Approximate values from a learned model for possibly hypothetical materials (not first-principles results)

According to ML-HSE06 with spin–orbit coupling, the InₓGa₁₋ₓP (x = 0.8125)/CdS heterojunction, pseudomorphic on InP(001) (remark: this method failed a lab check) has a ΔEc (CdS relative to In₀.₈₁₂₅Ga₀.₁₈₇₅P) of -0.23 eV. According to ML-r2SCAN, SrLa₂MgCo (P4/mmm, No. 123) has a plasma frequency ωp of 2.94 eV. At the ML-r2SCAN level, MgAl₂TeO₆ (C2/c, No. 15) shows an effective hole mass of 3.7 m_0. According to ML-r2SCAN, GdCo3O6 (C2/m) (temperature: 300) has an average LTC at 300 K excluding isotope scattering, from r2SCAN Boltzmann transport calculations of 29.7 W m-1 K-1. At the ML-r2SCAN level, La₁₁Al₃Ga₆Pd₄ (P-1, No. 2) shows a bulk modulus B0 of 58 GPa. At the ML-r2SCAN+rVV10 with HSE06 band edges level, Sb on Te's site in MgCd4Te5 (I-4m2) (remark: further charges may be stable) shows a (0/1−) thermodynamic transition level above the valence band edge of 0.53 eV. According to ML-r2SCAN, ThTi₃₆Sn₂₃ (C2/m, No. 12) has a bulk modulus B0 of 110 GPa. At the ML-r2SCAN+rVV10 with HSE06 band edges level, Pnma Co2Si(101) on P63/mmc SrCuAs(11-20) (remark: this method failed a lab check) shows an n-type SBH of 0.39 eV.